Formula; Theory; Remark; Conduction band offset (In0.625Al0.375As relative to In0.625Al0.0625Ga0.3125As) [eV]
In0.625Al0.0625Ga0.3125As/InxAl1−xAs (x = 0.625) (substrate: GaAs(001)); ML-HSE06+SOC; this method failed a lab check; 0.36